Estimated by a model fitted to DFT

When Au on Si's site next to Pt on Si's site in diamond cubic Si (Fd-3m) is calculated with ML-HSE06 (remark: shallow levels aren't counted), the transition level above valence band (+1/0) is 0.31 eV.